Machine-learning estimates for materials that may not exist (not first-principles results).

ML-r2SCAN predicts that amorphous 29.2Al2O3-24.6Nb2O5-46.2SiO2 (mol%) (remark: a learned potential made the glass) has a static dielectric constant of 8.8.

ML-r2SCAN predicts that amorphous Si51Mg33Pt16 oxide (remark: a learned potential made the glass) has a static dielectric constant of 7.01.

ML-r2SCAN gives amorphous 61.7ZrO2-13La2O3-10.5Lu2O3-14.8BaO (mol%) (remark: a learned potential made the glass) a static dielectric constant of 20.6.

ML-r2SCAN predicts that amorphous 68HfO2-32GeO2 (mol%) (remark: a learned potential made the glass) has a static dielectric constant of 14.7.

ML-r2SCAN predicts that amorphous 61.7SiO2-31.9TiO2-6.4Sc2O3 (mol%) (remark: a learned potential made the glass) has a static dielectric constant of 8.1.

ML-r2SCAN gives amorphous As17P6S77 (remark: a learned potential made the glass) a static dielectric constant of 6.49.

ML-r2SCAN predicts that amorphous 62.2MgO-34.2SiO2-3.6B2O3 (mol%) (remark: a learned potential made the glass) has a static dielectric constant of 7.7.

ML-r2SCAN gives amorphous 74.6SiO2-13B2O3-12.4SrO (mol%) (remark: a learned potential made the glass) a static dielectric constant of 4.90.

ML-r2SCAN gives amorphous 90.7HfO2-9.3P2O5 (mol%) (remark: a learned potential made the glass) a static dielectric constant of 15.1.

ML-r2SCAN gives amorphous La50Si34Hf16 oxide (remark: a learned potential made the glass) a static dielectric constant of 16.4.

ML-r2SCAN gives amorphous 88.3TiO2-8.4Al2O3-3.4Ta2O5 (mol%) (remark: a learned potential made the glass) a static dielectric constant of 26.1.

ML-r2SCAN predicts that amorphous 44.9Ta2O5-46.4SiO2-8.7HfO2 (mol%) (remark: a learned potential made the glass) has a static dielectric constant of 11.7.

ML-r2SCAN predicts that amorphous 39.8GeO2-30.7TiO2-13.6Al2O3-15.9SiO2 (mol%) (remark: a learned potential made the glass) has a static dielectric constant of 8.9.

ML-r2SCAN predicts that amorphous In35Zn31Ge26Hf8 oxide (remark: a learned potential made the glass) has a static dielectric constant of 13.6.

ML-r2SCAN predicts that amorphous 49ZrO2-27HfO2-24TiO2 (mol%) (remark: a learned potential made the glass) has a static dielectric constant of 23.4.

ML-r2SCAN gives amorphous Zn47In22Ga21Sn10 oxide (remark: a learned potential made the glass) a static dielectric constant of 13.9.

ML-r2SCAN predicts that amorphous 77Ta2O5-23HfO2 (mol%) (remark: a learned potential made the glass) has a static dielectric constant of 18.8.

ML-r2SCAN gives amorphous 60.1SiO2-22.7Al2O3-17.2TiO2 (mol%) (remark: a learned potential made the glass) a static dielectric constant of 6.37.

ML-r2SCAN gives amorphous 48.1ZnO-19.1Al2O3-28.4SnO2-4.3Ga2O3 (mol%) (remark: a learned potential made the glass) a static dielectric constant of 12.0.

ML-r2SCAN predicts that a-Ge36Mg13Se51 (remark: a learned potential made the glass) has a static dielectric constant of 16.8.

ML-r2SCAN gives amorphous 43.4La2O3-45ZrO2-11.6Bi2O3 (mol%) (remark: a learned potential made the glass) a static dielectric constant of 25.3.

ML-r2SCAN predicts that a-Ge20S35Te28Se17 (remark: a learned potential made the glass) has a static dielectric constant of 11.0.

ML-r2SCAN predicts that amorphous 66ZnO-19GeO2-15WO3 (mol%) (remark: a learned potential made the glass) has a static dielectric constant of 12.2.

ML-r2SCAN gives a-Zr0.51Hf0.3Si0.19O1.172N0.552 (remark: a learned potential made the glass) a static dielectric constant of 21.6.